Machine-learning estimates, not calculations

LiAlO$_{2}$(100) covered by La(111) was studied in ML-r2SCAN+rVV10 (remark: this method failed a lab check: a work of adhesion's change between two substrates), where its work of separation W$_{sep}$ equals 0.52 J m-2.
Within ML-r2SCAN+rVV10, Im-3m W(100) on C2/m Ni3Sn4(20-1) is found to have a work of separation W$_{sep}$ of 3.91 J m-2.
R-3m PdCoO2(01-12) on Pmmn Cu3Al(100) was studied in ML-r2SCAN+rVV10, where its work of separation W$_{sep}$ equals 2.32 J m-2.
PtCoO$_{2}$(0001) deposited on NiGe(001) was studied in ML-r2SCAN+rVV10, where its work of separation W$_{sep}$ equals 4.52 J m-2.
Within ML-r2SCAN+rVV10, YIr$_{2}$(111) deposited on VIr$_{3}$(111) is found to have a work of separation W$_{sep}$ of 4.24 J m-2.
Pnnm NiSb2(101) on Pm-3m HfIr3(100) was studied in ML-r2SCAN+rVV10, where its work of separation W$_{sep}$ equals 3.28 J m-2.
Ge(110) deposited on PdSe$_{2}$(001) was studied in ML-r2SCAN+rVV10, where its work of separation W$_{sep}$ equals 0.68 J m-2.
Within ML-r2SCAN+rVV10, TiAl(101) deposited on TaGe$_{2}$(0001) is found to have a work of separation W$_{sep}$ of 3.96 J m-2.
TiSi(210) deposited on β-W(100) was studied in ML-r2SCAN+rVV10, where its work of separation W$_{sep}$ equals 4.94 J m-2.
Within ML-r2SCAN+rVV10, I4/mmm WSi2(101) on P6/mmm VB2(10-11) is found to have a work of separation W$_{sep}$ of 2.82 J m-2.
CuAl$_{2}$(101) deposited on hexagonal ZnS(10-10) [4H polytype] was studied in ML-r2SCAN+rVV10 (remark: this method failed a lab check: work of separation), where its work of separation W$_{sep}$ equals 0.97 J m-2.
Within ML-r2SCAN+rVV10, Ti$_{2}$GaC(0001) deposited on ThGe(100) is found to have a work of separation W$_{sep}$ of 3 J m-2.
Within ML-r2SCAN+rVV10, Nb$_{4}$AlC$_{3}$(0001) deposited on BeO(0001)A (remark: this method failed a lab check: work of separation) is found to have a work of separation W$_{sep}$ of 2.74 J m-2.
I4/mmm WSi2(001) on P4/nmm BaHCl(001) was studied in ML-r2SCAN+rVV10 (remark: this method failed a lab check: work of separation), where its work of separation W$_{sep}$ equals 0.46 J m-2.
Nb(110) deposited on BaPdS$_{2}$(110) was studied in ML-r2SCAN+rVV10 (remark: this method failed a lab check: work of separation), where its work of separation W$_{sep}$ equals 2.69 J m-2.
Mg(0001) deposited on LaBi(100) was studied in ML-r2SCAN+rVV10, where its work of separation W$_{sep}$ equals 0.93 J m-2.
Hf$_{2}$Ge(211) deposited on Ti$_{5}$Te$_{4}$(110) was studied in ML-r2SCAN+rVV10, where its work of separation W$_{sep}$ equals 1.53 J m-2.
Within ML-r2SCAN+rVV10, Na(100) deposited on Na$_{2}$PtO$_{2}$(001) (remark: this method failed a lab check: work of separation) is found to have a work of separation W$_{sep}$ of 0.56 J m-2.
Within ML-r2SCAN+rVV10, Tl(0001) on In2O3(01−12) (corundum structure) (remark: this method failed a lab check: a work of adhesion's change between two substrates) is found to have a work of separation W$_{sep}$ of 0.92 J m-2.
Zr$_{5}$Ge$_{3}$(10-10) deposited on CsCl(110) was studied in ML-r2SCAN+rVV10 (remark: this method failed a lab check: work of separation), where its work of separation W$_{sep}$ equals 0.85 J m-2.
Within ML-r2SCAN+rVV10, hexagonal Co(10-10) deposited on RbCaF$_{3}$(110) (remark: this method failed a lab check: work of separation) is found to have a work of separation W$_{sep}$ of 0.67 J m-2.
Within ML-r2SCAN+rVV10, tetragonal BaTiO$_{3}$(110) deposited on LiI(100) is found to have a work of separation W$_{sep}$ of 0.69 J m-2.
Within ML-r2SCAN+rVV10, Ca$_{2}$Si(001) deposited on ZrGeO$_{4}$(001) is found to have a work of separation W$_{sep}$ of 1.35 J m-2.
Within ML-r2SCAN+rVV10, P63/mmc Ti3AlC2(0001) on Pnma GdScO3(100) (remark: this method failed a lab check: work of separation) is found to have a work of separation W$_{sep}$ of 2.73 J m-2.